# Learned estimates of DFT results for materials that may not exist (not simulated directly)

## PdSe$_{2}$O$_{5}$ [C2/c], interstitial Li (Li$_\text{i}$)
ML-r²SCAN+rVV10 with HSE06 band edges results
remark: further charges may be stable
(+/0) CTL above the VBM: 2.04 eV

## GaAlN2 [P3m1], Cr on Ga's site
ML-r²SCAN with HSE06 band edges results
remark: further charges may be stable
(+/0) CTL above the VBM: 2.72 eV

## AlKH$_{4}$ [P4$_{2}$/nmc], K-site Sr (Sr$_\text{K}$)
ML-r²SCAN with HSE06 band edges results
remark: further charges may be stable
(+/0) CTL above the VBM: 4.93 eV

## Cu2HgGeSeS3 [Cm], Cl on S's site
ML-r²SCAN with HSE06 band edges results
remark: further charges may be stable
(+/0) CTL above the VBM: 0.91 eV

## GaInP$_{2}$ [P-4m2], In-site Sn (Sn$_\text{In}$)
ML-r²SCAN with HSE06 band edges results
remark: further charges may be stable
(+/0) CTL above the VBM: 1.74 eV

## CdCu$_{2}$GeTe$_{2}$Se$_{2}$ [C2], Cu-site Cr (Cr$_\text{Cu}$)
ML-r²SCAN+rVV10 with HSE06 band edges results
remark: further charges may be stable
(+/0) CTL above the VBM: 0.47 eV

## Sr3In2P4 [C2/c], P vacancy
ML-DD-RSH-CAM results
remark: further charges may be stable
(+/0) CTL above the VBM: 1.01 eV

## ZnSr$_{2}$SbAs [Cmc2$_{1}$], As interstitial (As$_\text{i}$)
ML-HSE06 hybrid DFT results
remark: further charges may be stable
(+/0) CTL above the VBM: 0.15 eV

## KTiON [I212121], O on K's site
ML-r²SCAN+rVV10 with HSE06 band edges results
remark: further charges may be stable
(+/0) CTL above the VBM: 0.76 eV

## Ag2Ga2SeS3 [C2], Si on Ga's site
ML-r²SCAN with HSE06 band edges results
remark: further charges may be stable
(+/0) CTL above the VBM: 2.02 eV

## Ga$_{3}$ScN$_{4}$ [Cm], Ga-site Sn (Sn$_\text{Ga}$)
ML-DD-RSH-CAM results
remark: further charges may be stable
(+/0) CTL above the VBM: 3.76 eV

## Cu2Al2TeSe3 [C2], Mg on Cu's site
ML-DD-RSH-CAM results
remark: further charges may be stable
(+/0) CTL above the VBM: 2.46 eV

## HfP$_{2}$Se$_{6}$ [P-31c], Hf monovacancy (V$_\text{Hf}$)
ML-DD-RSH-CAM results
remark: further charges may be stable
(+/0) CTL above the VBM: 0.43 eV

## GaCd$_{2}$AgS$_{4}$ [I-42m], Ag-site Sr (Sr$_\text{Ag}$)
ML-HSE06 hybrid DFT results
remark: further charges may be stable
(+/0) CTL above the VBM: 2.10 eV

## SnBa$_{4}$S$_{5}$ [Cm], Sn-site N (N$_\text{Sn}$)
ML-HSE06 hybrid DFT results
remark: further charges may be stable
(+/0) CTL above the VBM: 0.82 eV

## KBSe$_{3}$ [P2$_{1}$/c], Se-site N (N$_\text{Se}$)
ML-HSE06 hybrid DFT results
remark: further charges may be stable
(+/0) CTL above the VBM: 0.33 eV

## V$_{2}$MgAg$_{2}$BaO$_{8}$ [P-3], Mg-site Al (Al$_\text{Mg}$)
ML-HSE06 hybrid DFT results
remark: further charges may be stable
(+/0) CTL above the VBM: 3.27 eV

## Pt$_{2}$Sr$_{5}$O$_{9}$ [P321], O monovacancy (V$_\text{O}$)
ML-r²SCAN with HSE06 band edges results
remark: further charges may be stable
(+/0) CTL above the VBM: 0.91 eV

## ZnScLuSe$_{2}$S$_{2}$ [P2/c], Zn-site vanadium
ML-r²SCAN with HSE06 band edges results
remark: further charges may be stable
(+/0) CTL above the VBM: 1.03 eV

## In$_{4}$YN$_{5}$ [R-3m], In-site Hf (Hf$_\text{In}$)
ML-HSE06 hybrid DFT results
remark: further charges may be stable
(+/0) CTL above the VBM: 1.22 eV

## Fe$_{2}$Si$_{2}$O$_{7}$ [P2$_{1}$/c], Si-on-Fe antisite defect (Si$_\text{Fe}$)
ML-DD-RSH-CAM results
remark: further charges may be stable
(+/0) CTL above the VBM: 4.51 eV

## MoYN$_{3}$ [Pna2$_{1}$], N-site C (C$_\text{N}$)
ML-r²SCAN with HSE06 band edges results
remark: further charges may be stable
(+/0) CTL above the VBM: 0.89 eV

## Cu6TaNbSe8 (copper tantalum niobium selenide) [No. 216], hydrogen at an interstitial site (H_i)
ML-HSE06 hybrid DFT results
remark: further charges may be stable
(+/0) CTL above the VBM: 0.98 eV

## LaGaO3 [R-3c], Ni on Ga's site
ML-r²SCAN with HSE06 band edges results
remark: further charges may be stable
(+/0) CTL above the VBM: 1.76 eV

## V$_{2}$Ba$_{2}$O$_{7}$ [C2/c], vanadium-on-Ba antisite defect
ML-r²SCAN with HSE06 band edges results
remark: further charges may be stable
(+/0) CTL above the VBM: 3.55 eV

## ZnMg$_{5}$O$_{6}$ [C2/m], Mg-site Nd (Nd$_\text{Mg}$)
ML-DD-RSH-CAM results
remark: further charges may be stable; 4f levels left out
(+/0) CTL above the VBM: 6.92 eV

## V$_{2}$Ba$_{3}$O$_{8}$ [R-3m], O-site C (C$_\text{O}$)
ML-r²SCAN with HSE06 band edges results
remark: further charges may be stable
(+/0) CTL above the VBM: 3.40 eV

## SnBeAs$_{2}$ [I-42d], Sn monovacancy (V$_\text{Sn}$)
ML-HSE06 hybrid DFT results
remark: further charges may be stable
(+/0) CTL above the VBM: 0.07 eV

## GaZn$_{3}$NdBaO$_{7}$ [P6$_{3}$mc], O monovacancy (V$_\text{O}$)
ML-HSE06 hybrid DFT results
remark: further charges may be stable; 4f levels left out
(+/0) CTL above the VBM: 2.54 eV

## WLa$_{2}$O$_{6}$ [Pmn2$_{1}$], W-site Sm (Sm$_\text{W}$)
ML-r²SCAN with HSE06 band edges results
remark: further charges may be stable; 4f levels left out
(+/0) CTL above the VBM: 0.97 eV

## MgCN2 [R-3m], Si on N's site
ML-r²SCAN with HSE06 band edges results
remark: further charges may be stable
(+/0) CTL above the VBM: 2.18 eV

## RhPSe [P2$_{1}$3], Se-site Br (Br$_\text{Se}$)
ML-DD-RSH-CAM results
remark: further charges may be stable
(+/0) CTL above the VBM: 1.71 eV